Crystal  Functional  Remark  Threshold shift [V]
amorphous SiO2/HfO2 stack with an oxide layer whose cations are 75% calcium and 25% tin  ML-r2SCAN  a learned potential made the glass; this method failed a lab check; the HfO2 is largely crystalline  -0.691